Predictions of a model fitted to DFT for known or invented materials:

According to ML-DFT-r2SCAN, a Sn3Mo/a-HfO2 gate stack (remark: a learned potential made the glass) has a unrelaxed work of separation of 0.49 J/m².
At the ML-DFT-r2SCAN level, crystalline Zn on amorphous Al2O3 (remark: a learned potential made the glass) shows a unrelaxed work of separation of 0.62 J/m².
At the ML-DFT-r2SCAN level, a Sb3Pt/a-HfSiO4 gate stack (remark: a learned potential made the glass) shows a unrelaxed work of separation of 0.15 J/m².
According to ML-DFT-r2SCAN, crystalline Zr3NbC4 on amorphous Al2O3 with 7 O/nm² between them (remark: a learned potential made the glass) has a unrelaxed work of separation of 1.71 J/m².
At the ML-DFT-r2SCAN level, Re3Ir on amorphous SiO2 (remark: a learned potential made the glass) shows a unrelaxed work of separation of 1.06 J/m².
At the ML-DFT-r2SCAN level, an IrNb/a-ZrO2 gate stack (remark: a learned potential made the glass) shows a unrelaxed work of separation of 3.49 J/m².
According to ML-DFT-r2SCAN, a crystalline Ir3Cu/a-HfSiO4 gate stack (remark: a learned potential made the glass) has a unrelaxed work of separation of 0.79 J/m².
According to ML-DFT-r2SCAN, a crystalline VWC2/a-HfO2 gate stack (remark: a learned potential made the glass) has a unrelaxed work of separation of 1.37 J/m².
At the ML-DFT-r2SCAN level, a crystalline Pd3Ir/a-ZrO2 gate stack (remark: a learned potential made the glass) shows a unrelaxed work of separation of 1.29 J/m².
At the ML-DFT-r2SCAN level, a CaLa/a-HfSiO4 gate stack (remark: a learned potential made the glass) shows a unrelaxed work of separation of 2.83 J/m².
According to ML-DFT-r2SCAN, Ru3Ti on amorphous HfO2 with 2 O/nm² between them (remark: a learned potential made the glass) has a unrelaxed work of separation of 3.05 J/m².
At the ML-DFT-r2SCAN level, Os3Sr on amorphous SiO2 (remark: a learned potential made the glass) shows a unrelaxed work of separation of 1.78 J/m².
At the ML-DFT-r2SCAN level, a crystalline MoTiC2/a-Al2O3 gate stack, with 2 O/nm² at the interface (remark: a learned potential made the glass) shows a unrelaxed work of separation of 2.24 J/m².
At the ML-DFT-r2SCAN level, a crystalline SnPtN2/a-HfO2 gate stack, with 2 O/nm² at the interface (remark: a learned potential made the glass) shows a unrelaxed work of separation of 2.57 J/m².
At the ML-DFT-r2SCAN level, a Re3Y/a-HfSiO4 gate stack (remark: a learned potential made the glass) shows a unrelaxed work of separation of 2.24 J/m².
At the ML-DFT-r2SCAN level, a BiCa/a-HfO2 gate stack (remark: a learned potential made the glass) shows a unrelaxed work of separation of 2.01 J/m².
At the ML-DFT-r2SCAN level, V3Ag on amorphous ZrO2 (remark: a learned potential made the glass) shows a unrelaxed work of separation of 2.04 J/m².
At the ML-DFT-r2SCAN level, a Cu3Ru/a-Al2O3 gate stack (remark: a learned potential made the glass) shows a unrelaxed work of separation of 1.17 J/m².
At the ML-DFT-r2SCAN level, Cd3Sb on amorphous Al2O3 (remark: a learned potential made the glass) shows a unrelaxed work of separation of 0.57 J/m².
According to ML-DFT-r2SCAN, an IrTi/a-Al2O3 gate stack (remark: a learned potential made the glass) has a unrelaxed work of separation of 2.77 J/m².
According to ML-DFT-r2SCAN, a crystalline Zr3TiN4/a-HfO2 gate stack (remark: a learned potential made the glass) has a unrelaxed work of separation of 2.15 J/m².
According to ML-DFT-r2SCAN, a Re3Ta/a-ZrO2 gate stack (remark: a learned potential made the glass) has a unrelaxed work of separation of 3.35 J/m².
According to ML-DFT-r2SCAN, a largely disordered AlSc/a-HfSiO4 gate stack, with 2 O/nm² at the interface (remark: a learned potential made the glass) has a unrelaxed work of separation of 2.70 J/m².
At the ML-DFT-r2SCAN level, Nb3Pt on amorphous Al2O3 with 2 O/nm² between them (remark: a learned potential made the glass) shows a unrelaxed work of separation of 2.67 J/m².
According to ML-DFT-r2SCAN, a largely disordered AuNb/a-HfO2 gate stack, with 4.5 O/nm² at the interface (remark: a learned potential made the glass) has a unrelaxed work of separation of 3.40 J/m².
According to ML-DFT-r2SCAN, CdW on amorphous HfO2 with 7 O/nm² between them (remark: a learned potential made the glass) has a unrelaxed work of separation of 2.60 J/m².
At the ML-DFT-r2SCAN level, a Lu3In/a-HfO2 gate stack (remark: a learned potential made the glass) shows a unrelaxed work of separation of 3.72 J/m².
According to ML-DFT-r2SCAN, an AlRh/a-HfSiO4 gate stack (remark: a learned potential made the glass) has a unrelaxed work of separation of 1.12 J/m².
According to ML-DFT-r2SCAN, a Hf3N/a-ZrO2 gate stack (remark: a learned potential made the glass) has a unrelaxed work of separation of 4.14 J/m².
At the ML-DFT-r2SCAN level, crystalline Cu3W on amorphous ZrO2 with 2 O/nm² between them (remark: a learned potential made the glass) shows a unrelaxed work of separation of 2.54 J/m².
According to ML-DFT-r2SCAN, a crystalline Ti3AlC4/a-SiO2 gate stack (remark: a learned potential made the glass) has a unrelaxed work of separation of 2.37 J/m².
At the ML-DFT-r2SCAN level, Ru3Tc on amorphous HfO2 (remark: a learned potential made the glass) shows a unrelaxed work of separation of 2.14 J/m².